Ba3Ti2Cu3Si13O36 (space group P-1) was studied in ML-r2SCAN, where its largest phonon band gap equals 102 cm^-1.
LaZrSe4 (space group I222, no. 23) was studied in ML-r²SCAN+rVV10, where its largest phonon band gap equals 11 cm^-1.
PtSr2F8 (space group Imm2, no. 44) was studied in ML-r2SCAN, where its largest phonon band gap equals 95 cm^-1.
Within ML-r2SCAN, SiNiMoO6 (space group P42nm, no. 102) is found to have a largest phonon band gap of 17 cm^-1.